{"formula": "amorphous S0.64Si0.36", "xc": "ML-r2SCAN", "remark": "a learned potential made the glass", "static dielectric constant": 4.89}
{"formula": "amorphous Se0.4Te0.31Ge0.29", "xc": "ML-r2SCAN", "remark": "a learned potential made the glass", "static dielectric constant": 13.5}
{"formula": "amorphous aluminum silicon oxynitride (Al0.69Si0.31O0.662N0.662)", "xc": "ML-r2SCAN", "remark": "a learned potential made the glass", "static dielectric constant": 9.0}
{"formula": "amorphous Se0.41As0.34Ge0.25", "xc": "ML-r2SCAN", "remark": "a learned potential made the glass", "static dielectric constant": 12.0}
{"formula": "amorphous Zr0.59La0.27Ta0.14Ox", "xc": "ML-r2SCAN", "remark": "a learned potential made the glass", "static dielectric constant": 23.8}
{"formula": "amorphous Ge35In13Se52", "xc": "ML-r2SCAN", "remark": "a learned potential made the glass", "static dielectric constant": 22.3}
{"formula": "amorphous Si75Y13Te12 oxide", "xc": "ML-r2SCAN", "remark": "a learned potential made the glass", "static dielectric constant": 6.18}
{"formula": "amorphous Se0.36Sb0.24Ag0.21Si0.19", "xc": "ML-r2SCAN", "remark": "a learned potential made the glass", "static dielectric constant": 21.8}
{"formula": "amorphous Ge28Ga36S36", "xc": "ML-r2SCAN", "remark": "a learned potential made the glass", "static dielectric constant": 15.7}
{"formula": "amorphous In79Hf21 oxide", "xc": "ML-r2SCAN", "remark": "a learned potential made the glass", "static dielectric constant": 17.2}
{"formula": "amorphous Sn0.61Na0.24B0.15Ox", "xc": "ML-r2SCAN", "remark": "a learned potential made the glass", "static dielectric constant": 11.8}
{"formula": "amorphous Si0.65Zr0.24Sc0.11Ox", "xc": "ML-r2SCAN", "remark": "a learned potential made the glass", "static dielectric constant": 7.5}
{"formula": "amorphous silicon aluminum boron lanthanum oxynitride (Si0.42Al0.3B0.19La0.09O0.785N0.617)", "xc": "ML-r2SCAN", "remark": "a learned potential made the glass", "static dielectric constant": 8.9}
{"formula": "amorphous Zr91Y6Sr3 oxide", "xc": "ML-r2SCAN", "remark": "a learned potential made the glass", "static dielectric constant": 23.4}
{"formula": "amorphous Ta0.65Zr0.26Si0.09Ox", "xc": "ML-r2SCAN", "remark": "a learned potential made the glass", "static dielectric constant": 17.5}
{"formula": "amorphous Ti58Nb22Ge13Zr7 oxide", "xc": "ML-r2SCAN", "remark": "a learned potential made the glass", "static dielectric constant": 23.7}
{"formula": "amorphous boron silicon oxynitride (B0.82Si0.18O1.341N0.166)", "xc": "ML-r2SCAN", "remark": "a learned potential made the glass", "static dielectric constant": 3.73}
{"formula": "amorphous hafnium sodium oxynitride (Hf0.82Na0.18O0.725N0.67)", "xc": "ML-r2SCAN", "remark": "a learned potential made the glass", "static dielectric constant": 21.4}
{"formula": "amorphous Si0.56B0.39Zr0.05Ox", "xc": "ML-r2SCAN", "remark": "a learned potential made the glass", "static dielectric constant": 4.01}
{"formula": "amorphous Si0.72Ta0.28Ox", "xc": "ML-r2SCAN", "remark": "a learned potential made the glass", "static dielectric constant": 6.22}
{"formula": "amorphous Ni34Bi25La23Si18 oxide", "xc": "ML-r2SCAN", "remark": "a learned potential made the glass", "static dielectric constant": 17.6}
{"formula": "amorphous indium gallium zinc oxide (Ga/(In+Ga+Zn) = 0.4, Zn/(In+Ga+Zn) = 0.06)", "xc": "ML-r2SCAN", "remark": "a learned potential made the glass", "static dielectric constant": 14.3}
{"formula": "amorphous Al71Mg20P9 oxide", "xc": "ML-r2SCAN", "remark": "a learned potential made the glass", "static dielectric constant": 8.0}
{"formula": "amorphous Mo74Hf16Sb10 oxide", "xc": "ML-r2SCAN", "remark": "a learned potential made the glass", "static dielectric constant": 12.7}
{"formula": "amorphous Ge0.41Se0.37Te0.22", "xc": "ML-r2SCAN", "remark": "a learned potential made the glass", "static dielectric constant": 17.8}
{"formula": "amorphous germanium boron oxynitride (Ge0.78B0.22O0.72N0.78)", "xc": "ML-r2SCAN", "remark": "a learned potential made the glass", "static dielectric constant": 8.7}
{"formula": "amorphous aluminum calcium zirconium silicon oxynitride (Al0.63Ca0.17Zr0.12Si0.08O0.922N0.395)", "xc": "ML-r2SCAN", "remark": "a learned potential made the glass", "static dielectric constant": 11.5}
{"formula": "amorphous Ga49Se51", "xc": "ML-r2SCAN", "remark": "a learned potential made the glass", "static dielectric constant": 12.2}
{"formula": "amorphous Ni41La41Nb18 oxide", "xc": "ML-r2SCAN", "remark": "a learned potential made the glass", "static dielectric constant": 21.0}
{"formula": "amorphous Zr64Te22Ga14 oxide", "xc": "ML-r2SCAN", "remark": "a learned potential made the glass", "static dielectric constant": 19.7}
{"formula": "amorphous B47Ca42Si11 oxide", "xc": "ML-r2SCAN", "remark": "a learned potential made the glass", "static dielectric constant": 8.2}
{"formula": "amorphous Se0.65Si0.18Ge0.09S0.08", "xc": "ML-r2SCAN", "remark": "a learned potential made the glass", "static dielectric constant": 6.22}